# Learned estimates of DFT results (not calculations)

According to ML-RPBE, a (0 1 0)-oriented surface of Nb3MoRu [Cmcm] has a RPBE adsorption energy of H of -0.75 eV.

At the ML model of the study of adsorption in HSE06+D4 (starting from r2SCAN's structures) level, a (10-10)-oriented surface of Hf5Ge3Si [P63/mcm] shows an E_ads(H) from HSE06+D4 of -1.11 eV.

According to ML-RPBE, a (1 2 -1)-oriented surface of Ti3CrC [P21/m] has a RPBE adsorption energy of H of -1.08 eV.

At the ML-RPBE level, the (0001) surface of Ba7Te6O21 [R-3m] shows a RPBE adsorption energy of H of 0.48 eV.

At the ML-RPBE level, the (3-1-24) surface of Lu13HfV7Se7 [R3] shows a RPBE adsorption energy of OH of -2.30 eV.

At the ML-RPBE level, the (112) surface of BaAl4 [I4/mmm] shows a RPBE adsorption energy of H of -0.27 eV.

At the ML-DFT (r2SCAN) level, a (0 0 1)-oriented surface of SrAu2BiSb [P21/m] shows a r2SCAN Ead(OH) of -0.52 eV.

At the ML-RPBE level, a (1 1 2)-oriented surface of Y4MnN5 [Immm] shows a RPBE adsorption energy of H of -0.80 eV.

According to ML-RPBE, the (031) surface of PuHf3Ti4C2N6 [Cm] has a RPBE adsorption energy of H of -0.28 eV.

At the ML model of the study of adsorption in HSE06+D4 (starting from r2SCAN+rVV10's structures) level, a (1 1 2)-oriented surface of Rh2ZrAl [I4/mmm] shows an E_ads of CO (HSE06+D4) of -1.73 eV.

According to ML-RPBE, a (3 1 1)-oriented surface of Ta7NbGe16 [P222] has a RPBE adsorption energy of O of -0.95 eV.

According to ML-RPBE, a (0001)-oriented surface of Cu2Sb [P63/mmc] has a RPBE adsorption energy of H of 0.32 eV.